{"compound": "tetragonal TiAl₃ (112)/Ge₂OAs₂ (110) [Cmc2₁]", "method": "ML-r2SCAN+rVV10 with HSE06 band edges", "remark": "this method failed a lab check", "electron barrier [eV]": 0.71}
{"compound": "tetragonal ZrS (001)/rhombohedral ZrCl₂ (0001)", "method": "ML-r2SCAN+rVV10 with HSE06 band edges", "remark": "this method failed a lab check", "electron barrier [eV]": 0.61}
{"compound": "cubic FeCo (110)/orthorhombic PbZrO₃ (100)", "method": "ML-r2SCAN+rVV10 with HSE06 band edges", "remark": "this method failed a lab check", "electron barrier [eV]": 2.06}
{"compound": "cubic LaTe (100)/cubic ScF₃ (100)", "method": "ML-r2SCAN+rVV10 with HSE06 band edges", "remark": "this method failed a lab check", "electron barrier [eV]": 0.75}
{"compound": "cubic VN (100)/monoclinic HfZrO₄ (102̄) [ferroelectric hafnia (210)]", "method": "ML-r2SCAN+rVV10 with HSE06 band edges", "remark": "this method failed a lab check", "electron barrier [eV]": 1.89}
{"compound": "face-centered cubic Ag (110)/perovskite YScO₃ (100)", "method": "ML-r2SCAN+rVV10 with HSE06 band edges", "remark": "this method failed a lab check", "electron barrier [eV]": 3.03}
{"compound": "I4/mcm Mo2B(101) on I4mm Pb2ZrTiO6(110) [perovskite (100)]", "method": "ML-r2SCAN+rVV10 with HSE06 band edges", "remark": "this method failed a lab check", "electron barrier [eV]": 0.87}
{"compound": "tetragonal VNi₃ (001)/cubic ZnSe (111)A, lattice match 2", "method": "ML-r2SCAN+rVV10 with HSE06 band edges", "remark": "this method failed a lab check", "electron barrier [eV]": 1.00}
{"compound": "tetragonal TiSb₂ (112)/monoclinic Cu₂SiS₃ (010)", "method": "ML-r2SCAN+rVV10 with HSE06 band edges", "remark": "this method failed a lab check", "electron barrier [eV]": 1.52}
{"compound": "body-centered tetragonal In (001)/rhombohedral InSe (0001)", "method": "ML-r2SCAN+rVV10 with HSE06 band edges", "remark": "this method failed a lab check", "electron barrier [eV]": -0.28}
{"compound": "Fm-3m TaC(100) on Pnma Nd2S3(101)", "method": "ML-r2SCAN+rVV10 with HSE06 band edges", "remark": "this method failed a lab check; 4f levels left out", "electron barrier [eV]": -0.05}
{"compound": "marcasite-type NiSb₂ (010)/cubic BN (110)", "method": "ML-r2SCAN+rVV10 with HSE06 band edges", "remark": "this method failed a lab check", "electron barrier [eV]": 2.87}